Estimated by a model fitted to DFT

{"formula": "α-quartz SiO2", "sg": "No. 154", "case": "Zn_Si-Cu_i associate", "xc": "ML-estimated HSE06", "binding energy (E_F at midgap, isolated defects minus complex) [eV]": 2.93}
{"formula": "molybdenite (MoS2)", "sg": "No. 194", "case": "Cu_Mo-Se_S associate", "xc": "estimated HSE06", "binding energy (E_F at the VBM, isolated defects minus complex) [eV]": 0.13}
{"formula": "HfO2", "sg": "Pca21", "case": "F on O's site next to La on Hf's site", "xc": "surrogate HSE06", "binding energy (E_F at midgap, isolated defects minus complex) [eV]": 0.44}
{"formula": "bixbyite Sc2O3", "case": "P_O-Si_Sc associate", "xc": "ML-predicted HSE06", "binding energy ((P_O–Si_Sc)^•• formed from P_O^• + Si_Sc^•, isolated defects minus complex) [eV]": 1.35}
{"formula": "sapphire (Al2O3)", "case": "Cu_i-Fe_i associate", "xc": "ML-HSE06", "binding energy (E_F at the VBM, isolated defects minus complex) [eV]": -2.28}
{"formula": "zinc-blende BAs", "case": "Ga_B-Cr_i associate", "xc": "ML-estimated HSE06", "binding energy ((Ga_B–Cr_i)^• formed from Ga_B^× + Cr_i^•, isolated defects minus complex) [eV]": 0.14}
{"formula": "monoclinic Hf1 O4 Zr1", "sg": "No. 7", "case": "In_Hf-Vac_Hf associate, atomically ordered alloy", "xc": "surrogate HSE06", "binding energy ((In_Hf–Vac_Hf)′′′′′ formed from In_Hf′ + Vac_Hf′′′′, isolated defects minus complex) [eV]": -0.43}
{"formula": "ZrSiO4", "sg": "I41/amd", "case": "Mo on Si's site next to a vacancy of Si", "xc": "ML-estimated HSE06", "binding energy (neutral defects, isolated defects minus complex) [eV]": 3.27}